Machine-learning estimates, not calculations

ML-estimated HSE06 predicts that the (N(P) + As(In)) complex in InP has a binding energy (positive if they attract) (As_In(+1) + N_P(0) → As_In–N_P(+1)) of 0.28 eV.